Calculated results with some random noise added

When substitutional F on the O sublattice diffusing with a O vacancy in the +3 charge state in HfO2 (monoclinic) is calculated with approximate r2SCAN (remark: The guest and the vacancy have formal charges of one sign, so they may repel, and be kept together only by the definition), the diffusion barrier (within the (1 0 0) plane) is 0.77 eV.